# Output of a DFT surrogate for known or invented materials (not calculations)

Q: What does ML-r2SCAN+rVV10 give for Cs4Mg3Cl10 (I4/mmm)?
A: The effective hole mass is 4.1 m₀.